# Properties predicted by machine learning for possibly hypothetical materials (not simulated directly)

ML-r²SCAN run on MgNi5 (#216) finished: states at the Fermi level = 0.98 per eV per atom